Please note that all values here are machine-learned estimates of the indicated method's results, not actual calculations or measurements. Some random noise has been added.

For the binding energy (energy released when two neutral defects form a neutral pair) for Sc on the Si sublattice with the N interstitial as its nearest neighbour in orthorhombic Si2N2O, the surrogate HSE06 value is about 1.4 eV.
Going by surrogate r2SCAN, the segregation energy (minimum dopant energy over interface sites minus its energy within the semiconductor) for one Ni atom in an interstitial position at the junction of Os and Si(110) (remark: an idealized interface) should be about -1.7 eV.
With surrogate HSE06, the defect-defect binding energy for Te substituting for C adjacent to one Co atom in an interstitial position in SiC (P63mc) (remark: all defects neutral) is about 0.1 eV.
The surrogate HSE06 result for the pair binding energy of the first-neighbour pair formed by the Hf vacancy and the Sc-on-Hf substitution in hafnon, HfSiO4 (remark: all defects neutral) is -0.6 eV.
Applied to monolayer WSe2 with the Ca_W substitutional defect sitting right next to an added Ag atom on top of the layer (remark: all defects neutral), surrogate HSE06 gives the binding energy as 2.2 eV.
